Surrogate-model predictions

According to ML-HSE06, a Be–Zn defect pair (Be_Si–Zn_C) in 3C-silicon carbide (space group F-43m) has a binding energy of the complex (isolated defects minus complex) for Fermi level in the middle of the gap of 2.36 eV.

According to ML-HSE06, a Be–W defect pair (Be_Al–W_Al) in theta-alumina (space group C2/m) has a binding energy of the complex (isolated defects minus complex) for neutral pair from neutral constituents of 4.04 eV.

According to estimated HSE06, an Al–Se defect pair (Al_Hf–Se_O) in monoclinic hafnium oxide has a binding energy of the complex (isolated defects minus complex) for Fermi level in the middle of the gap of 1.36 eV.

According to ML-estimated HSE06, interstitial Si (Si_i) diffusion in zirconia (space group P42/nmc) (tetragonal, charge state +2) has a migration barrier of 1.86 eV.